Surrogate-model predictions

Task: estimate the ML-estimated r2SCAN+rVV10 result for the orthorhombic Cu2GeTe3(010)/face-centered cubic Rh(111) interface.
Answer: separation work 2.04 J/m²

Task: estimate the ML-estimated r2SCAN+rVV10 result for the calcium ferrite-type SrIn2O4(001)/zircon-type ThSiO4(110) interface.
Answer: separation work 1.5 J/m²

Task: estimate the ML-estimated r2SCAN+rVV10 result for the orthorhombic In4Te3(010)/B3 AlSb(110) interface.
Answer: separation work 0.55 J/m²

Task: estimate the ML-estimated r2SCAN+rVV10 result for the CaF2-type NiSi2(111)/CsCl-type HoMg(100) interface.
Answer: separation work 3.12 J/m²

Task: estimate the ML-estimated r2SCAN+rVV10 result for Zn(0001)/orthorhombic perovskite-structured SrHfO3(001) (remark: this method failed a lab check: a work of adhesion's change between two substrates).
Answer: ideal work of separation (W_sep) 0.83 J/m²

Q: What does ML-estimated r2SCAN+rVV10 give for the zircon-type CaCrO4(110)/enargite-type Cu3PSe4(110) interface?
A: The separation work is 0.43 J/m².

Q: What does ML-estimated r2SCAN+rVV10 give for P4/mmm FePd(101) on I4/mcm TiSb2(101)?
A: The separation work is 2.44 J/m².

Q: What does ML-estimated r2SCAN+rVV10 give for the cubic RhSi(111)/trigonal MgI2(0001) interface (remark: this method failed a lab check: work of separation)?
A: The separation work is 0.52 J/m².

Q: What does ML-estimated r2SCAN+rVV10 give for the hexagonal Hf5Si3(0001)/CaF2-type NiSi2(111) interface?
A: The separation work is 3.35 J/m².

Q: What does ML-estimated r2SCAN+rVV10 give for the cubic LaMg2(111)/4H SiC(0001)B interface (remark: this method failed a lab check: work of separation)?
A: The separation work is 3.79 J/m².

Q: What does ML-estimated r2SCAN+rVV10 give for the cubic ScPt3(100)/orthorhombic perovskite NdScO3(101) interface (remark: this method failed a lab check: work of separation)?
A: The separation work is 2.27 J/m².

Q: What does ML-estimated r2SCAN+rVV10 give for the cubic MgAg(110)/H-phase Ti2AlN(0001) interface?
A: The separation work is 3.1 J/m².

Task: estimate the ML-estimated r2SCAN+rVV10 result for the B1 NdTe(100)/hexagonal Cd(0001) interface.
Answer: separation work 0.88 J/m²

Q: What does ML-estimated r2SCAN+rVV10 give for Cmcm TiSi2(010) on P21/m TaSe3(10-2)?
A: The separation work is 1.85 J/m².

Task: estimate the ML-estimated r2SCAN+rVV10 result for Fm-3m Ir(100) on Im-3m Ta(110).
Answer: separation work 6.79 J/m²

Q: What does ML-estimated r2SCAN+rVV10 give for the face-centered cubic Pt(111)/cubic TiRu(100) interface?
A: The separation work is 5.89 J/m².